Machine-learning estimates, not calculations

* quartz (silicon(IV) oxide) (P3221), (Be_Si + Nb_Si) complex: ML-estimated hybrid DFT (HSE06) binding energy (Be_Si^-1 + Nb_Si^+1 → (Be_Si-Nb_Si)^0, positive means attraction) 1.75 eV
* HfSiO4 (I41/amd), Fe on Si's site next to a vacancy of Si: ML-estimated hybrid DFT (HSE06) binding energy (Fe_Si^0 + Va_Si^0 → (Fe_Si-Va_Si)^0, positive means attraction) 0.62 eV
* ferroelectric orthorhombic hafnium(IV) oxide, (As_O + Ti_Hf) complex: ML-predicted hybrid DFT (HSE06) binding energy (As_O^+3 + Ti_Hf^0 → (As_O-Ti_Hf)^+3, positive means attraction) 1.47 eV
* romarchite (tin(II) oxide), (K_Sn + Cr_i) complex: ML-hybrid DFT (HSE06) (remark: shallow levels aren't counted) (+2/+1) level relative to the valence band maximum 0.38 eV
* 4H-SiC (P63mc), Ca on Si's site next to Ti on Si's site: ML-estimated hybrid DFT (HSE06) binding energy (Fermi level at the conduction band minimum, positive means attraction) 0.06 eV
* HfZrO4 (Pc), Lu on Zr's site next to Ti on Hf's site, an ordered alloy: surrogate hybrid DFT (HSE06) binding energy (Lu_Zr^0 + Ti_Hf^+1 → (Lu_Zr-Ti_Hf)^+1, positive means attraction) 0.3 eV
* bixbyite diindium trioxide, (Hf_In + P_O) complex: surrogate hybrid DFT (HSE06) binding energy (Hf_In^+1 + P_O^-1 → (Hf_In-P_O)^0, positive means attraction) 0.28 eV
* c-elemental silicon, (Te_Si + Mn_i) complex: ML-hybrid DFT (HSE06) binding energy (Te_Si^+1 + Mn_i^+1 → (Te_Si-Mn_i)^+2, positive means attraction) 0.26 eV
* corundum (aluminum(III) oxide), (Be_Al + Ge_Al) complex: surrogate hybrid DFT (HSE06) binding energy (Be_Al^-1 + Ge_Al^-3 → (Be_Al-Ge_Al)^-4, positive means attraction) -0.85 eV
* rutile germanium(IV) oxide, migration of the boron interstitial, 3+ charge state: ML-predicted DFT (r2SCAN) migration barrier 1.04 eV
* wurtzite gallium mononitride, (Mg_Ga + Fe_i) complex: surrogate hybrid DFT (HSE06) (remark: shallow levels aren't counted) (+2/+1) level relative to the valence band maximum 0.76 eV
* BeO (P63mc), Hf migration by the vacancy mechanism, wurtzite, on Be's site, paired with a vacancy of Be, charge 0: surrogate DFT (r2SCAN) migration barrier 2.51 eV